Estimates, from a fitted model

# ML-estimated bandgap [eV]; ML-estimated thermal conductivity κ [W/(m K)]; ML-estimated bulk modulus [gigapascals]; ML-estimated elastic modulus [GPa]; ML-estimated linear thermal expansion coefficient [×10⁻⁶ K⁻¹]
AgMg2InO4: 3.01 5.9 140 140 8.3
Rb0.92K0.08InO2: 3.64 3.25 90 120 14.0
KVSe2: 0.80 1.88 43 61 18.7
Ce0.92La0.08NdI4: 1.57 0.65 21 26 23.1
Sr3Bi4S9: 1.08 0.86 45 63 16.6
WTe0.4S1.6: 1.71 31.5 57 90 7.4
K2TaAgO4: 3.26 1.30 46 47 18.5
BaCo2(GeS4)2 (P-1): 1.77 1.23 38 57 12.2
Mn0.94Cd0.06I2: 4.01 1.33 19 24 23.4
K2In2Ge3O10: 4.02 3.58 80 110 9.2
Te0.6S0.4 (P3_221): 1.22 1.72 17 36 28.0
Eu0.96Ba0.04CdGeSe4 (Ama2): 2.22 0.90 37 45 12.4
Cs2PtS2: 1.91 1.31 36 40 24.0
Y2.99Sc0.01Al5O12 (Ia-3d): 6.41 10.9 190 270 7.3
Ba4Nb3Cr3Sn2O20: 2.10 1.81 130 180 8.5
Al0.95In0.05As0.47Sb0.53: 1.64 10.2 65 80 4.6
Na6ZnCd2Si4S14: 3.30 1.00 34 39 15.7
SbTiAlO6: 3.46 11.0 210 320 5.7
CuGa0.9In0.1Te2: 1.26 4.53 50 63 9.6
Cu0.32Bi0.4Sc1.6Se3: 0.88 1.26 66 70 11.3
Sr8.007Ge2.043Bi7.929Sb0.02Se24: 0.70 0.468 41 51 16.4
Mg0.95Co0.05O: 5.14 15.4 170 290 11.9
EuFeW2S9 (Pnma): 1.49 2.22 37 51 10.6
KGeAsS4: 2.44 1.16 17 25 25.2
Ca2Zn0.3Cd0.7TeO6: 4.09 2.07 140 150 11.1
La3Ge0.75Si4.25N9O: 3.98 5.1 160 220 5.8
BaBiBrO2: 3.48 1.14 40 50 18.1
Na3Sn2Sb3Se8: 1.41 0.63 26 32 21.9
Ag2Al2SnSe6: 1.80 0.56 35 43 9.2
Cs2TiBr2I4: 1.07 0.388 12 16 38.0
Mn7Zn3O15: 1.79 3.95 170 160 8.6
MgB5.82Al0.18: 1.73 17.5 160 320 6.0